ML estimates for real and hypothetical materials

## α-Mg2C3, C-site P
ML-r2SCAN with HSE06 band edges results
remark: further charges may be stable
E_CBM - E(+/0): 0.99 eV